# Learned estimates of DFT results for real and hypothetical materials (not first-principles results)

ML-r²SCAN+U predicts that monoclinic CaPdF₅ (C2/c) has a valence-band hole effective mass of 1.05 m₀.

ML-r²SCAN predicts that monoclinic FrCs₃Th₂F₁₂ (Pc) has a valence-band hole effective mass of 19.7 m₀.

ML-r²SCAN predicts that monoclinic SrFeAlO₆ (C2) has a valence-band hole effective mass of 8.0 m₀.

ML-r²SCAN+U gives monoclinic MgHg₃S₄F₄ (Pm) a valence-band hole effective mass of 1.20 m₀.

ML-r²SCAN+U predicts that monoclinic ZrV₄ZnMo₂O₁₆ (P2₁/c) has a valence-band hole effective mass of 7.6 m₀.

ML-r²SCAN gives RbB5Sb2O12 (P213) a valence-band hole effective mass of 25.8 m₀.

ML-r²SCAN+rVV10 predicts that C10H28F4P4O4 (P-1) has a valence-band hole effective mass of 12.5 m₀.

ML-r²SCAN predicts that triclinic ZnAg₃Sb₄F₂₃ (P1) has a valence-band hole effective mass of 21.1 m₀.

ML-r²SCAN predicts that monoclinic CeH(CN₂) (P2₁/m) has a valence-band hole effective mass of 15.4 m₀.

ML-r²SCAN gives Ba2Sr3Nb10Se30 (P1) a valence-band hole effective mass of 2.32 m₀.

ML-r²SCAN gives Cs2K2C5Se2 (Ibca) a valence-band hole effective mass of 1.45 m₀.

ML-r²SCAN+rVV10 gives V3Ag2HgF26 (R3) a valence-band hole effective mass of 17.7 m₀.

ML-r²SCAN+rVV10 gives monoclinic C₁₂H₁₆Nb₂O₄S₂ (P2₁) a valence-band hole effective mass of 10.7 m₀.

ML-r²SCAN predicts that tetragonal RbLu(BH₄)₄ (I4₁/a) has a valence-band hole effective mass of 8.8 m₀.

ML-r²SCAN gives orthorhombic CaHf₄N₆ (Cmcm) a valence-band hole effective mass of 1.23 m₀.

ML-r²SCAN+rVV10 predicts that LiIn2SnBr5 (Cmc21) has a valence-band hole effective mass of 1.08 m₀.